Machine-learning estimates, not calculations

With ML-estimated r2SCAN+rVV10, we obtain for NdZn(110)/MgSc$_{2}$S$_{4}$(110) (remark: this method failed a lab check: work of separation) a work of separation W$_{sep}$ of 1.38 J m⁻². Calculations on P42/mnm IrO2(101) on P-6m2 MoP(0001) with ML-estimated r2SCAN+rVV10 yield a work of separation W$_{sep}$ of 4.95 J m⁻².